# Approximate values from a learned model for materials that may not exist (not simulated directly)

| formula | symmetry | theory | reflectance (dip in reflectance) [%] |
|---|---|---|---|
| BiSc$_6$Se$_5$ | C2/m | ML-DFT (r2SCAN) | 21.5 |
| AlAgY | P$\bar{6}$m2 | ML-DFT (r2SCAN) | 34.0 |
| GaZnTh | P6$_3$/mmc | ML-DFT (r2SCAN) | 50.5 |
| Ac$_2$Hf$_3$Sb$_3$Pd$_4$ | P6$_3$/mmc | ML-DFT (r2SCAN) | 39.5 |
| Cu$_3$Fe$_4$Si$_9$ | I4/mmm | ML-DFT (r2SCAN) | 43.8 |
| PtCa$_2$Ge$_2$ | Cmmm | ML-DFT (r2SCAN) | 38.0 |
| Ba4La3YAg4 | I4mm | ML-DFT (r2SCAN) | 43.7 |
| Zn$_4$Y | Cmcm | ML-DFT (r2SCAN) | 40.9 |
| Ir$_6$Y$_7$ | R$\bar{3}$m | ML-DFT (r2SCAN) | 45.2 |
| Ca2Be4Ge3Bi | P-4m2 | ML-DFT (r2SCAN) | 41.0 |
| Pt$_4$NiTa | Cmmm | ML-DFT (r2SCAN) | 56.2 |
| HfAlS | P4/nmm | ML-DFT (r2SCAN) | 35.7 |